Properties predicted by machine learning for known or invented materials (not simulated directly):

Formula, Theory, Remark, Static dielectric constant
a-Ta-Ti-Nb-O (cation ratio Ta:Ti:Nb = 52:40:8), ML-DFT (r2SCAN), a learned potential made the glass, 23.1
a-Al-Ca-Si-O (cation ratio Al:Ca:Si = 48:28:24), ML-DFT (r2SCAN), a learned potential made the glass, 8.3
amorphous In55Ga23Pd22 oxide, ML-DFT (r2SCAN), a learned potential made the glass, 15.2
a-Al₂₁.₂Si₁₅.₅Hf₇.₅O₁₁.₇N₄₄.₁, ML-DFT (r2SCAN), a learned potential made the glass, 11.9
"amorphous gallium-carbon-nitrogen-hydrogen (23 at.% Ga, 37 at.% C, 10 at.% N and 30 at.% H, density 2.484 g/cm³)", ML-DFT (r2SCAN), a learned potential made the glass, 10.2
amorphous La43Y33Al17Si7 oxynitride with 37% N, ML-DFT (r2SCAN), a learned potential made the glass, 22.1
amorphous Te34N66 at 2.591 g/cm³, ML-DFT (r2SCAN), a learned potential made the glass, 20.0
amorphous Sn68In22Fe7Al3 oxide, ML-DFT (r2SCAN), a learned potential made the glass, 14.9
amorphous Al86B14 oxide, ML-DFT (r2SCAN), a learned potential made the glass, 7.8
amorphous Pt76Zr17Si7 oxide, ML-DFT (r2SCAN), a learned potential made the glass, 13.7
amorphous Nb38Si31Ti31 oxide, ML-DFT (r2SCAN), a learned potential made the glass, 14.5
"amorphous bismuth-selenium-sulfur (25 at.% Bi, 32 at.% Se and 43 at.% S)", ML-DFT (r2SCAN), a learned potential made the glass, 17.7
a-Hf₂₂.₃Si₁₄.₉O₃₉.₆N₂₃.₂, ML-DFT (r2SCAN), a learned potential made the glass, 15.2
"amorphous gallium-aluminum-arsenic-sulfur (17 at.% Ga, 9 at.% Al, 7 at.% As and 67 at.% S)", ML-DFT (r2SCAN), a learned potential made the glass, 8.7
a-(Ga₀.₉₆B₀.₀₄)₂O₃, ML-DFT (r2SCAN), a learned potential made the glass, 10.9
amorphous C60Mg30Y10 oxide, ML-DFT (r2SCAN), a learned potential made the glass, 7.6
a-La₂₇.₈Si₁₀.₈Mg₂.₉O₄₃.₃N₁₅.₂, ML-DFT (r2SCAN), a learned potential made the glass, 22.2
amorphous Ba-doped Al₂O₃ (19 cation % Ba), ML-DFT (r2SCAN), a learned potential made the glass, 9.5
a-(Zr₀.₉₆Ti₀.₀₄)O₂, ML-DFT (r2SCAN), a learned potential made the glass, 24.4
a-Sn-Ga-Ti-O (cation ratio Sn:Ga:Ti = 67:25:8), ML-DFT (r2SCAN), a learned potential made the glass, 14.5
amorphous Nb75Zr13Al12 oxide, ML-DFT (r2SCAN), a learned potential made the glass, 20.7
a-Sn-K-Ga-O (cation ratio Sn:K:Ga = 50:26:24), ML-DFT (r2SCAN), a learned potential made the glass, 11.6
amorphous Zr90Sr10 oxide, ML-DFT (r2SCAN), a learned potential made the glass, 22.5
a-Si₂₄.₇Al₁₅.₈O₃₂.₈N₂₆.₈, ML-DFT (r2SCAN), a learned potential made the glass, 7.7
a-Nb₂₂.₁Sc₁₀Ca₂.₄O₅₁.₁N₁₄.₄, ML-DFT (r2SCAN), a learned potential made the glass, 26.2
amorphous Si82C10Sr8 oxide, ML-DFT (r2SCAN), a learned potential made the glass, 4.67
"amorphous germanium-arsenic-selenium (14 at.% Ge, 48 at.% As and 38 at.% Se)", ML-DFT (r2SCAN), a learned potential made the glass, 11.9
a-Te-Bi-Nb-O (cation ratio Te:Bi:Nb = 63:19:18), ML-DFT (r2SCAN), a learned potential made the glass, 25.7
"amorphous silicon-tellurium-selenium-sulfur (29 at.% Si, 21 at.% Te, 33 at.% Se and 17 at.% S)", ML-DFT (r2SCAN), a learned potential made the glass, 6.81
"amorphous titanium-tellurium-selenium (48 at.% Ti, 12 at.% Te and 40 at.% Se)", ML-DFT (r2SCAN), a learned potential made the glass, 20.4
a-Ta₃₃O₃₆.₂N₃₀.₈, ML-DFT (r2SCAN), a learned potential made the glass, 25.7
amorphous Si59Al27Ti14 oxide, ML-DFT (r2SCAN), a learned potential made the glass, 5.70